These calculated values have been blurred a little, so none is exact

crystal; space group; case; method; remark; result
corundum (alumina); -; substitutional germanium impurity at the aluminum site neighboring a substitutional germanium impurity at the aluminum site; approximate HSE06; -; (2−/0) transition level below the conduction band 1.87 eV
4H-SiC; P63mc; B on C's site next to P on C's site; approximate HSE06; -; (0/+) donor level below the conduction band 2.57 eV
quartz-type germanium dioxide; -; substitutional nitrogen impurity at the oxygen site neighboring a substitutional nitrogen impurity at the oxygen site; approximate HSE06; -; (0/+) donor level below the conduction band 1.59 eV
monoclinic hafnium oxide; -; substitutional carbon impurity at the oxygen site neighboring a substitutional yttrium impurity at the hafnium site; approximate HSE06; -; (2−/0) transition level below the conduction band 2.09 eV
2H-molybdenum disulfide; P6₃/mmc, hexagonal; substitutional nitrogen impurity at the sulfur site neighboring a substitutional tantalum impurity at the molybdenum site; approximate HSE06; -; (2−/−) double acceptor level below the conduction band 0.96 eV
AlN (aluminum nitride); -; substitutional zirconium impurity at the aluminum site neighboring an interstitial hydrogen atom; approximate HSE06; -; (−/0) acceptor level below the conduction band 0.71 eV
rutile tin dioxide; -; substitutional zinc impurity at the tin site neighboring a substitutional zinc impurity at the tin site; approximate HSE06; Zn_Sn–Zn_Sn(-4) may not be converged; (4−/3−) transition level below the conduction band 0.16 eV
monoclinic HfZrO₄ (HZO); Pc, monoclinic; substitutional nitrogen impurity at the oxygen site neighboring a substitutional scandium impurity at the hafnium site, an ordered alloy; approximate HSE06; -; (2−/0) transition level below the conduction band 3.34 eV
GaN (gallium nitride); -; native nitrogen interstitial; approximate HSE06; -; (+/2+) double donor level below the conduction band 3.03 eV
InGaZnO4; P2/m; Al on Ga's site next to interstitial F, an ordered alloy; approximate HSE06; "Al_Ga–F_i(+1) can rearrange into a lower defect; Al_Ga–F_i can rearrange into a lower defect"; (+/2+) double donor level below the conduction band 3.26 eV
InP (indium phosphide); -; substitutional sulfur impurity at the phosphorus site neighboring a substitutional silicon impurity at the indium site; approximate HSE06; -; (+/2+) double donor level below the conduction band -0.04 eV
Si (silicon); -; gallium at a substitutional site neighboring platinum at a substitutional site; approximate HSE06; -; (0/+) donor level below the conduction band 0.73 eV
α-quartz SiO2; P3221; interstitial H next to interstitial O; approximate HSE06; -; (0/+) donor level below the conduction band 5.6 eV
MgO; Fm-3m; F on O's site next to a vacancy of Mg; approximate HSE06; -; (0/+) donor level below the conduction band 6.26 eV
beta-silicon nitride; -; substitutional carbon impurity at the nitrogen site neighboring a substitutional carbon impurity at the silicon site; approximate HSE06; -; (2+/3+) triple donor level below the conduction band 5.44 eV
cubic scandium oxide; -; substitutional zirconium impurity at the scandium site neighboring an interstitial hydrogen atom; approximate HSE06; -; (0/2+) transition level below the conduction band 2.27 eV